Estimates, from a fitted model

In what follows, the ML-estimated index n of P₂AuC₀.₂₂N₀.₇₈ is taken as 3.85.

In what follows, the ML-estimated band gap of Dy1.92Tm0.08O3 is taken as 5.06 eV.

In what follows, the ML-estimated formation enthalpy of the V-Ir compound V₂Ir is taken as -0.43 eV/atom.

In what follows, the ML-estimated band gap of BaSr₅S₆ (barium strontium sulfide) is taken as 4.09 eV.

In what follows, the ML-estimated volume modulus of FeBrO is taken as 19.8 gigapascals.

In what follows, the ML-estimated elastic constant C44 of the Pd-Pt compound Pd₂Pt is taken as 86 GPa.

In what follows, the ML-estimated formation enthalpy of CaF6Sn is taken as -3.41 eV/atom.

In what follows, the ML-estimated maximum zone-centre phonon frequency of Cs₃LaCr₁₀S₁₈ (cesium lanthanum chromium sulfide) is taken as 400 cm-1.

In what follows, the ML-estimated characteristic Debye temperature of Cu5Ge8 is taken as 281 K.

In what follows, the ML-estimated optical dielectric constant of ZnPt₃S₄ (zinc platinum sulfide) is taken as 9.7.

In what follows, the ML-estimated band gap of Cu₀.₈₅Ag₀.₁₅SbS₂ is taken as 1.03 eV.

In what follows, the ML-estimated characteristic Debye temperature of the Re-Ru compound Re₇Ru₃ is taken as 437 K.